Task: estimate the ML-DFT (r2SCAN) result for the (101) surface of V6Mo5Ru in Immm.
Answer: work function 3.94 eV

Task: estimate the ML-r2SCAN with HSE06 band edges result for Si-site As (As(Si)) in SiC in F-43m, No. 216 (remark: further charges may be stable).
Answer: transition level above valence band (+1/0) 2.23 eV